ML-r2SCAN+U gives Mn9Ni2Bi6O29 in Fd-3m, #227 a distance to the next valence band of its spin of 0.009 eV.
ML-r2SCAN+rVV10 gives Li2MnZr2Te6 in C2/m, #12 a distance to the next valence band of its spin of 0.024 eV.
ML-DFT-r2SCAN gives Ce3Ge6N11 in P4bm, #100 a distance to the next valence band of its spin of 0.000 eV.
ML-r2SCAN+U predicts that Ba3Ni3MnO8 in R-3m, #166 has a distance to the next valence band of its spin of 0.010 eV.
ML-r2SCAN+U predicts that Sr2TiCu2NiO7 in Pm, #6 has a distance to the next valence band of its spin of 0.047 eV.
ML-DFT-r2SCAN predicts that Li4Pa3UN8 in R-3m, #166 has a distance to the next valence band of its spin of 1.127 eV.
ML-r2SCAN+U gives SnFeO(LaO3) in P-1 a distance to the next valence band of its spin of 0.207 eV.
ML-DFT-r2SCAN gives Li14MnFeTe9 in P63 a distance to the next valence band of its spin of 0.041 eV.
ML-r2SCAN+U+rVV10 gives TiAg6Ru3Br9 in P21/c, #14 a distance to the next valence band of its spin of 0.026 eV.
ML-r2SCAN+U gives Ta2Mn4BiO13 in P212121, #19 a distance to the next valence band of its spin of 0.003 eV.
ML-r2SCAN+U+rVV10 predicts that Rb3ScMn2Cl12 in P31m has a distance to the next valence band of its spin of 0.159 eV.
ML-r2SCAN+rVV10 gives Gd2H2ICl3 in P3m1, #156 a distance to the next valence band of its spin of 0.108 eV.